At the ML-DFT-r2SCAN level, ordered Ga₀.₇₅Al₀.₂₅Sb [#186] (temperature: 300) shows a r2SCAN-BTE orientationally averaged lattice thermal conductivity at 300 K in the isotopically pure limit of 34 W/(m·K). According to ML-r2SCAN+rVV10, Pd(111) on a Nb₂C(0001) substrate (remark: this method failed a lab check) has a work of separation of 5.41 J m-2. According to ML-DFT-r2SCAN, Sr4Mg9In6Tc2O3 [P42/mnm] has a ΔHf of -0.84 eV atom⁻¹. According to ML-r2SCAN+rVV10 with HSE06 band edges, Fm-3m Pd(100) on Pnma SrHfO3(001) (remark: this method failed a lab check) has a Schottky barrier Φn of 2.69 eV. According to ML-DFT-HSE06, SnSe₃ [#113] has an estimated band gap of 0.32 eV. At the ML-DFT-r2SCAN level, Rh₅CuAl₃Ta₁₅Zr₁₆ [#123] shows a bulk modulus K of 150 GPa. According to ML-r2SCAN+rVV10, the (001) facet of CdAg₂SiS₄ [#121] has a surface energy per unit area of 0.50 J m-2. According to ML-DFT-r2SCAN, LiSi2GeSeS3 [P-42m] has a static dielectric constant of 9.2. At the ML-DFT-HSE06 level, WSc₂O₆ [#136] shows a clamped-ion dielectric permittivity ε(∞) of 4.62. At the ML-r2SCAN+rVV10 with HSE06 band edges level, a film of CaO(100) on cubic PbTiO₃(100) shows a valence band discontinuity ΔEv (positive if higher in CaO) of -0.53 eV. According to ML-DFT-HSE06, Nb₂Ti₆N₈Te [#65] has an estimated band gap of 0.00 eV. At the ML-r2SCAN+rVV10 level, amorphous As34Ga22Pb44 (remark: a learned potential made the glass) shows a Young's modulus E of 33.9 GPa.